A fitted model's guesses for possibly hypothetical materials (not simulated directly):

At the ML-r²SCAN and r²SCAN+rVV10 level, Zn2Ca2SbAsO (I4mm) shows an electronic dielectric constant of 9.8. At the ML-r²SCAN level, strontium zinc oxide (SrZn3O4) (P3_121) shows an electronic dielectric constant of 3.97. According to ML-r²SCAN, praseodymium lutetium selenide (PrLuSe3) (Cmcm) has an ε∞ (r2SCAN) of 7.78. At the ML-r²SCAN and r²SCAN+rVV10 level, Mg5Se3S2 (Cmc2_1) shows an electronic dielectric constant of 4.12. According to ML-r²SCAN, CdZnAsP (P-1) has an ε∞ (r2SCAN) of 14.8. According to ML-HSE06, zinc beryllium sulfide (ZnBeS2) (Pna2_1) has an electronic dielectric constant of 5.03. At the ML-r²SCAN level, lithium iron nitride (Li3FeN2) (I-42d) shows an ε∞ (r2SCAN) of 6.44. At the ML-HSE06 level, Co3BO6 (Pnma) shows an electronic dielectric constant of 5.97.